In place of calculations or measurements, all entries below give a machine-learned model's estimate of what the named method would yield. Some random noise has been added.

Next is an interface between Ta2Si (CuAl2 type) and SiGe(001) containing one Ru atom in an interstitial position (remark: an idealized interface), where surrogate r2SCAN puts the segregation energy (minimum dopant energy over interface sites minus its energy within the semiconductor) at -2.53 eV.
Next is interstitial Al in the first coordination shell of substitutional Ru in Si, where surrogate HSE06 puts the pairing energy (isolated neutral defects minus neutral pair, positive if bound) at 2.5 eV.
In the surrogate r2SCAN description of a film of NiAl(110) on Al-ended Ti2AlC(0001) (211 MAX structure) with 5.6e14 Zr atoms per square centimetre at the interface (remark: not checked against measurements), the work of separation after relaxation is 2.1 J/m2.
Estimated relaxed adhesion energy (work per area to split the interface, minimized over which surface keeps the impurity) for S-ended 211 MAX-type Ti2SC(0001) coated with W(110), with 6.8 atoms/nm² of Al at the boundary (remark: not checked against measurements) (surrogate r2SCAN): 1.6 J/m2.
The surrogate HSE06 number for the binding energy (energy released when two neutral defects form a neutral pair) of a defect pair in SiGe with O at a site normally held by Si next to a single Ga atom replacing Ge is 1.8 eV.
The surrogate HSE06 functional places the binding energy for an extra Sc atom between lattice sites paired with the F interstitial at nearest-neighbour distance in ZrSiO4 (I41/amd) (remark: all defects neutral) at about 5.59 eV.
With the surrogate HSE06 functional, the pair stabilization energy (energy saved by combining two neutral defects into a neutral complex) for the Y-on-Ge substitution immediately neighbouring the Se-on-Ge substitution in germanium works out to 2.4 eV.
The entry for the amorphous SiO1.22N0.52/Si(001) heterointerface hosting S on the Si sublattice (remark: an idealized interface; a learned potential made the glass) records the surrogate r2SCAN segregation energy per dopant atom as -1.8 eV.
In the surrogate r2SCAN+rVV10 description of Sn(100) on B-ended ScB2(11-21) (aluminium diboride structure) with Cr at a coverage of 0.83 ML trapped beneath the film (remark: this method has passed no lab check, and failed one on pairs that react), the work of separation after relaxation is 2.91 J/m2.
Q: What is the surrogate r2SCAN+rVV10 work of separation after relaxation for the interface between NiAl(110) and ε-TaN-type TaN(11-20) containing an amount of C equivalent to 1/2 ML (remark: this method has passed no lab check, and failed one on pairs that react)? A: 1.4 J/m².
Density functional theory with surrogate r2SCAN puts the segregation energy (negative when the best interface site is more stable than a site inside the semiconductor) for substitutional Ga located at the SiGe(001)/Rh boundary (remark: an idealized interface) at -0.7 eV.
For a system consisting of the Cr interstitial at the plane of contact between YGa6 (relaxed from COD 1523759) and Ge(001) (remark: an idealized interface), the surrogate r2SCAN interfacial dopant segregation energy is about -2.1 eV.
As for an interface between Zn (hcp) and Si(110) containing an extra Pt atom between lattice sites (remark: an idealized interface), the best-site segregation energy with surrogate r2SCAN comes out at -1.8 eV.
For an extra N atom between lattice sites as a nearest neighbour of Pt at a site normally held by Ge in Ge (Fd-3m), the surrogate HSE06 pair dissociation energy (energy needed to split the neutral pair into isolated neutral defects) is 1.2 eV.
